# Neural-network predictions for possibly hypothetical materials

Fm-3m GeTe(111) on a Pnma SrV2O6(100) substrate / ML-r2SCAN+rVV10 (remark: this method failed a lab check) / ideal work of separation: 0.41 J/m^2
Cmcm SnSe(010) on a Pnma CaZrO3(100) substrate / ML-r2SCAN+rVV10 (remark: this method failed a lab check) / ideal work of separation: 0.55 J/m^2
Fm-3m CaF2(110) on a Pnma CaH2(100) substrate / ML-r2SCAN+rVV10 (remark: this method failed a lab check) / ideal work of separation: 0.83 J/m^2
Fm-3m SrF2(111) on R-3m CuAlO2(01-12) / ML-r2SCAN+rVV10 (remark: this method failed a lab check) / ideal work of separation: 0.78 J/m^2